Q: What does ML-r2SCAN+U give for Mg14CoVO16 (magnesium cobalt vanadium oxide) (Pmmm, #47)?
A: The estimated band gap is 1.57 eV.

Task: estimate the ML-r²SCAN result for the interchange of one Mo atom and one Ga atom in intermetallic Ga9Mo4Ni (P63/mmc, #194) (charge: 0).
Answer: energy to exchange two nearby atoms 2.05 eV

Q: What does ML-r²SCAN give for a crystalline Hf3TaN4 gate on hafnium oxide (remark: a learned potential made the glass)?
A: The unrelaxed work of separation is 1.42 J/m².

Task: estimate the ML-r2SCAN+rVV10 result for amorphous Si37Pt26Al24B13 oxide (remark: a learned potential made the glass).
Answer: formation energy -2.57 eV/atom